Estimates, from a fitted model

ML-estimated volume per atom V₀ [Å³]
Mg(GaC)2 12.12
Cd2C2S3I4 28.9
Ag0.9Li0.1BiP2Se6 25.3
HgCaN5H2Cl 13.75
TlH2C5.7Hf0.3Cl3O 17.67
F2Fe2O8PbPt2 11.66
Rb3B6H12Se4Cl 15.78
Tb0.75Gd0.25PO4 12.29
GaH5C7Br2O2 14.17
Pnma TaEuGe2 21.0
Co0.89Mn0.11Fe2O4 10.54
CuSb6H6B2S10N 18.60
CrGe2 14.39
NdH2C3N9O5 12.87
SmMgTl0.6Bi0.4 26.7
Ca3Eu3Si3P6O31 11.81
CaNiPHO5 10.34
RhFe3(NO3)4 12.26
FePdF6 12.72
Na3Pr(VO4)2 14.26
Cmcm EuMgAgS3 21.4
Mn2.84Fe0.16O4 10.78
GeSiI5Br3O5 27.8
Sm2Te5O13 15.14